Surrogate-model predictions

{"formula": "wurtzite GaN", "sg": "P63mc", "case": "defect pair of N-site Se and a Cl interstitial defect", "xc": "ML-HSE06", "remark": "shallow levels aren't counted", "transition level above valence band (+2/+1) [eV]": 1.85}
{"formula": "2H-MoS2", "case": "defect pair of S-site F and S-site Si", "xc": "ML-predicted HSE06", "binding energy (positive if they attract) (Fermi level at mid-gap) [eV]": 0.68}
{"formula": "BeO", "sg": "P63mc", "case": "Fe migration by the interstitial mechanism, wurtzite, charge +3", "xc": "estimated HSE06", "migration barrier [eV]": 1.79}
{"formula": "monoclinic HfO2", "case": "defect pair of a Cr interstitial defect and a Li interstitial defect", "xc": "ML-predicted HSE06", "remark": "shallow levels aren't counted", "transition level above valence band (0/-1) [eV]": 5.24}
{"formula": "4H-SiC", "case": "defect pair of a Si antisite on the C site and a Fe interstitial defect", "xc": "surrogate HSE06", "binding energy (positive if they attract) (Si_C(+1) + Fe_i(+2) → Si_C–Fe_i(+3)) [eV]": 0.96}
{"formula": "zinc-blende InP", "sg": "F-43m", "case": "vacancy of In next to interstitial Ni", "xc": "surrogate HSE06", "remark": "shallow levels aren't counted", "transition level above valence band (+1/0) [eV]": 0.16}
{"formula": "beta-Ga2O3", "case": "defect pair of O-site Cl and Ga-site Li", "xc": "ML-predicted HSE06", "remark": "shallow levels aren't counted", "transition level above valence band (0/-1) [eV]": 1.33}
{"formula": "F1 O1 Y1", "sg": "R-3m", "case": "Si_i diffusion, rhombohedral, charge state 0", "xc": "estimated r2SCAN", "migration barrier [eV]": 1.74}
{"formula": "h-BN", "sg": "P63/mmc", "case": "B on N's site next to Hf on B's site", "xc": "surrogate HSE06", "binding energy (positive if they attract) (B_N(+1) + Hf_B(+1) + h⁺ → B_N–Hf_B(+3)) [eV]": 1.04}
{"formula": "O3 Sc2", "sg": "Ia-3", "case": "Sb_i diffusion, bixbyite, charge state +5", "xc": "ML-estimated r2SCAN", "migration barrier [eV]": 2.5}
{"formula": "monoclinic ZrO2", "sg": "P21/c", "case": "defect pair of Zr-site Li and the Zr vacancy", "xc": "ML-HSE06", "remark": "shallow levels aren't counted", "transition level above valence band (-1/-3) [eV]": 1.88}
{"formula": "2H-WSe2", "case": "defect pair of W-site Sn and the Se vacancy", "xc": "ML-predicted HSE06", "binding energy (positive if they attract) (Fermi level at mid-gap) [eV]": 0.71}
{"formula": "O1 Zn1", "sg": "P63mc", "case": "N_i diffusion, wurtzite, charge state -3", "xc": "ML-predicted r2SCAN", "migration barrier [eV]": 1.69}
{"formula": "B1 MgO", "case": "defect pair of Mg-site Ga and Mg-site P", "xc": "ML-HSE06", "remark": "shallow levels aren't counted", "transition level above valence band (0/-1) [eV]": 5.38}
{"formula": "CuAu-I ordered InGaAs2", "sg": "P-4m2", "case": "Mg on Ga's site next to Zn on Ga's site, an ordered alloy", "xc": "ML-estimated HSE06", "binding energy (positive if they attract) (Mg_Ga(-1) + Zn_Ga(-1) + h⁺ → Mg_Ga–Zn_Ga(-1)) [eV]": -0.1}
{"formula": "cubic GaAs", "case": "defect pair of Ga-site Zr and a Ni interstitial defect", "xc": "ML-HSE06", "binding energy (positive if they attract) (between neutral defects) [eV]": 0.14}